Estimates for ideal, clean interfaces

Mn₃Ga(001) covered by iridium(110) was studied in ML-predicted r2SCAN+rVV10, where its separation work equals 5.17 J/m². t-HfO₂(100) covered by Cr₅B₃(001) was studied in ML-predicted r2SCAN+rVV10 (remark: this method failed a lab check: work of separation), where its separation work equals 2.68 J/m².